{"formula": "Hf3SnO8", "sg": "P-43m", "xc": "ML-r2SCAN and HSE06", "ε∞": 4.45}
{"formula": "Na4SnH12PbO12", "sg": "R-3", "xc": "ML-DFT-r2SCAN", "E_form [eV atom⁻¹]": -1.31}
{"formula": "Pt in W at 500 K", "xc": "ML-DFT-r2SCAN", "free energy of grain boundary segregation [eV]": -1.76}
{"formula": "Lu2Bi2Hf3O12", "sg": "P-1", "xc": "ML-DFT-r2SCAN", "estimated bandgap [eV]": 3.46}
{"formula": "Pd5P8S2", "sg": "P21/c", "xc": "ML-r2SCAN+rVV10", "CBM effective mass [mₑ]": 0.54}
{"formula": "SrCd2As2", "sg": "P-3m1", "xc": "ML-DFT-r2SCAN", "ε∞": 11.2}
{"formula": "fcc Cu", "case": "Al as a dilute alloying solute", "xc": "ML-DFT-r2SCAN", "solution energy relative to the elemental solute [eV]": -0.76}
{"formula": "B2P2O7F2", "sg": "P-1", "xc": "ML-DFT-HSE06", "estimated bandgap [eV]": 9.11}